Approximate values: calculated results with some random noise added.

In the approximate DFT (r2SCAN) description of P substituting for Ge or Si at the interface of Ge grown on Si0.25Ge0.75(001) (incorporated dose: 0.79x10^14 at/cm2) (remark: the alloy is an ordered stand-in), the segregation energy (from the interior of Si0.25Ge0.75) is 0.0 eV.
The metastable transition level below conduction band (+3/+2) for an In dopant on a Ga site paired with the Ga self-interstitial (In_Ga–Ga_i) in β-gallia, according to approximate hybrid DFT (HSE06), is 0.12 eV.
The predicted binding energy (positive if they attract) (between neutral defects) for a N dopant on a Te site paired with the Zn vacancy (N_Te–V_Zn) in zinc telluride (remark: N_Te–v_Zn can rearrange into a lower defect), using approximate hybrid DFT (HSE06), is 0.6 eV.
For S migration by the vacancy mechanism in WSe2 (P63/mmc, bulk 2H, on Se's site, paired with a vacancy of Se, charge 0), the migration barrier (within the (0 0 1) plane) at the approximate DFT (r2SCAN) level of theory is 3.14 eV.
With approximate DFT (r2SCAN), the segregation energy (from the interior of Si0.5Ge0.5) for Al in place of Ge or Si at the interface of Si0.5Ge0.5 on Si(001) (0.84×10¹⁴ per cm²) (remark: the alloy is an ordered stand-in) is about 0.12 eV.
If you need the upper bound on the migration barrier (in all three dimensions) for Ta migration by the interstitial mechanism in HfZrO4 (Pc, ordered ferroelectric, charge +5) (remark: The r2SCAN search in the smaller supercell gave a path whose top lies 0.3 eV above this path's highest saddle in that same cell; r2SCAN's barrier changed by -0.65 eV from the smaller supercell to the larger, so it may not be converged in the cell's size), approximate DFT (r2SCAN) gives about 2.6 eV.
The hole barrier from the lower sheet into the upper obtained with approximate r²SCAN+rVV10 with HSE06 band edges for the MoxW1−xS2 (x = 0.75)/gallium selenide vdW heterojunction (remark: this method failed a lab check: barrier for holes) is about 0.2 eV.
System: the gallium telluride/hafnium trisulfide vdW heterojunction; functional: approximate r²SCAN+rVV10 with HSE06 band edges; electron barrier from the lower sheet into the upper: about 0.7 eV.
Applied to antimony (0001)/MnP-type nickel monosilicide (111), approximate r²SCAN+rVV10 gives the work of separation as 1.07 J/m².
Estimated electron barrier from the lower sheet into the upper for the carbon monofluoride/hafnium disulfide vdW heterojunction (approximate r²SCAN+rVV10 with HSE06 band edges): 0.6 eV.
If approximate hybrid DFT (HSE06) is used for an Al dopant on a Si site paired with an O-on-N antisite defect (Al_Si–O_N) in orthorhombic disilicon dinitride oxide (Cmc21) (remark: the host may rearrange around Al_Si–O_N(-2)), the resulting binding energy (positive if they attract) (Al_Si(-1) + O_N(-1) → Al_Si–O_N(-2)) is 0.04 eV.
For an InGaP2 (001) [zincblende (100)]/cubic carbon (100) heterostructure, the conduction offset (film less substrate) expected from approximate r²SCAN+rVV10 with HSE06 band edges is -2.98 eV.
Approximate r²SCAN+rVV10 with HSE06 band edges predicts the conduction offset (film less substrate) for an yttrium oxyorthogermanate (20-1)/zirconium dichloride (0001) heterostructure to be about 2.09 eV.
For a system consisting of a C dopant on an Al site paired with a C dopant on an O site (C_Al–C_O) in α-aluminium oxide (remark: C_Al–C_O(+5) may not be converged; the host may rearrange around C_Al–C_O(+4); the host may rearrange around C_Al–C_O(+5); a level of C_Al–C_O may be missing), the approximate DFT (r2SCAN) transition level above valence band (+5/+4) is 1.2 eV.
The approximate DFT (r2SCAN) functional places the transition level above valence band (+1/-1) for a F dopant on an O site paired with a Si dopant on a Hf site (F_O–Si_Hf) in monoclinic hafnium zirconate (Pc, long-range-ordered alloy) at 4.24 eV.
With the approximate hybrid DFT (HSE06) functional, the segregation energy (from the interior of In0.5Ga0.5P) for Be in place of Al, Ga or In at the interface of In0.5Al0.5P on In0.5Ga0.5P(001) (1.55×10¹⁴ per cm²) works out to 0.0 eV.
